Read every value below as a machine-learned estimate of what the stated method would give, not as a calculation or measurement. Some random noise has been added.

The ML-estimated DFT-HSE06 prediction for the pair dissociation energy (energy needed to split the neutral pair into isolated neutral defects) of an adsorbed H atom adjacent to one Ni atom adsorbed on the sheet in monolayer WSe₂ is 1.8 eV.
Entry for In_Si–Te_C in 3C-SiC (F-43m): ML-estimated DFT-HSE06 pair binding energy (positive if bound) for neutral pair from neutral constituents = about 2.1 eV.
The ML-estimated DFT-HSE06 prediction for the binding energy (neutral defects, energy cost of separating the pair) of Ni on B's site next to interstitial Ru in cubic BAs (F-43m) is about 1.5 eV.
In this work, the bulk-to-interface segregation energy for an extra Sc atom between lattice sites where YSe meets Si(001) (remark: an idealized interface) at the ML-estimated DFT-r2SCAN level is about -1.8 eV.
For the Mo(110)/NbB(010) (CrB type) stack with 1.2e15 O atoms per square centimetre between the layers (remark: this method has passed no lab check, and failed one on pairs that react), the relaxed separation work (lower of the values for leaving the impurity on the film or on the substrate) at the ML-estimated r²SCAN+rVV10 level of theory is about 3.82 J/m^2.
Modelling CaAl₂ (relaxed from COD 1010450) on Si(111) with Al at a site normally held by Si at the interface (remark: an idealized interface) with ML-estimated DFT-r2SCAN, one finds that the best-site segregation energy is -1.0 eV.
For a system consisting of a vacancy of O next to Ba on Zr's site in HfZrO4 (Pc, an ordered alloy), the ML-estimated DFT-HSE06 pairing energy for neutral pair from neutral constituents (positive means attraction) is about 6.53 eV.
Within ML-estimated DFT-HSE06, the total association energy (energy released when the vacancy and all dopants come together, all species neutral) for the Se3BiV complex in Si comes to 9.7 eV.
For the E_bind (energy cost of separating the pair) for neutral pair from neutral constituents for S on O's site next to Zr on Ge's site in rutile GeO2 (P42/mnm), the ML-estimated DFT-HSE06 value is about 0.09 eV.
The value we adopt for the ML-estimated DFT-HSE06 binding energy of the complex (neutral pair from neutral constituents, > 0 is attractive) of a Cu–S defect pair (Cu_i–S_O) in α-quartz GeO2 (P3_121) is -0.06 eV.
